Estimates, from a fitted model

For each compound: ML-estimated volume per atom [Å³ per atom]; ML-estimated thermal conductivity k [W/(m K)]; ML-estimated melting point [kelvin]; ML-estimated shear modulus μ [GPa]
Mn₀.₁Co₀.₉Sb₂O₄ is 15.4, 2.44, 1089, 19
Pd₃B₇ClO₁₃ is 9.7, 11.8, 1433, 100
RbTbTe₄ (space group P4/nbm) is 35, 0.92, 1243, 16
SrSi₂As₂O is 21, 3.13, 1391, 31
FeH₅As₂O₉ (space group P2₁/c) is 10.4, 2.40, 709, 24
Mn₄Cr₆TeS₁₂ is 18.4, 2.44, 1597, 35
Pr₂(Ag₂Si)₃ is 19.2, 13.8, 1368, 42
LaMg1.92Pt0.08NiH7 is 9.9, 3.47, 1085, 44
Zr₀.₉₅Hf₀.₀₅ is 23, 18.6, 1919, 37
CaNaAs is 25, 2.60, 1462, 28
H₅SI₁₀N₄F₃ (space group P1̄) is 24, 0.84, 382, 4.6
ZnAlSnF is 18.6, 24.9, 801, 24
YbAl₃Sr₂O₈ is 14.2, 2.99, 2125, 52
RbBV₆ is 16.6, 11.0, 1647, 48
K2Pt3Si is 20, 21.2, 1339, 35
Na4In3Si3IO12 is 15.3, 2.42, 1581, 32
PdAg₂ is 16.1, 268, 1361, 40
Li₃Y₃FeSbO₁₀ is 11.5, 2.47, 1587, 64
TiAl₄Si₂O₉F₆ is 11.0, 4.32, 1393, 75
Ba2CoO7Ti2 is 14.6, 1.66, 1841, 46
Gd₆Sb₂Ru is 28, 3.27, 1566, 29
Zr₃Li₂O₇ is 11.6, 3.87, 2051, 71
KSrBe₂Fe₂S₆F is 19.9, 1.80, 1286, 22
Sr2LiTlGe2 (space group Pnma) is 26, 1.04, 1160, 29